formula & symmetry & system & theory & result \\
\hline
Tl2HfSi3O9 & P63/m & (10-10) surface & ML-r2SCAN & IP 6.39 eV \\
GdCl4 & C2/m, #12 & - & ML-r²SCAN+rVV10 & ΔEf -2.15 eV/atom \\